Estimated by a model fitted to DFT

ML-predicted r2SCAN+rVV10 gives Sn(100) on Mo-ended Mo3Si(110) (A15 structure) (remark: this method has passed no lab check, and failed one on pairs that react) a separation work of 3.09 J/m².

ML-predicted r2SCAN+rVV10 gives Cmmm Nb5B6(010) on P42/mnm IrO2(100) an ideal work of separation (W_sep) of 5.35 J/m².

ML-predicted r2SCAN+rVV10 predicts that the strontium oxide (001) (rock salt type)–rhenium(0001) interface (remark: this method failed a lab check: a work of adhesion's change between two substrates) has a separation work of 1.01 J/m².

ML-predicted r2SCAN+rVV10 predicts that tantalum nitride (10-11) [P-62m] on rhombohedral titanium(III) oxide (01-12) has an ideal work of separation (W_sep) of 2.2 J/m².

ML-predicted r2SCAN+rVV10 gives the Ti-ended titanium aluminum carbide 312 (0001) (312 MAX type)–iridium(111) interface (remark: this method has passed no lab check, and failed one on pairs that react) a separation work of 6.04 J/m².

ML-predicted r2SCAN+rVV10 predicts that the V-ended trivanadium silicide (001) (A15 type)–indium(101) interface (remark: this method has passed no lab check, and failed one on pairs that react) has a separation work of 2.42 J/m².

ML-predicted r2SCAN+rVV10 predicts that hexagonal titanium(0001) on tungsten(110) [Pm-3n] has an ideal work of separation (W_sep) of 5.48 J/m².

ML-predicted r2SCAN+rVV10 predicts that orthorhombic zinc orthostannate (100) [spinel (110)] on hexagonal chromium disilicide (10-10) has an ideal work of separation (W_sep) of 2.58 J/m².

ML-predicted r2SCAN+rVV10 predicts that P63/mmc Zr3Al3C5(0001) on P63/mmc SrAgP(10-12) (remark: this method failed a lab check: work of separation) has an ideal work of separation (W_sep) of 1.59 J/m².

ML-predicted r2SCAN+rVV10 predicts that the SrO-ended strontium titanate (001) (cubic perovskite type)–bismuth(0001) interface (remark: this method failed a lab check: a work of adhesion's change between two substrates) has a separation work of 0.37 J/m².

ML-predicted r2SCAN+rVV10 predicts that cubic lead sulfide (100) on tetragonal zinc aluminum telluride (100) has an ideal work of separation (W_sep) of 0.2 J/m².

ML-predicted r2SCAN+rVV10 gives Pm-3m LaCd(111) on R-3m NaHF2(11-20) (remark: this method failed a lab check: work of separation) an ideal work of separation (W_sep) of 0.65 J/m².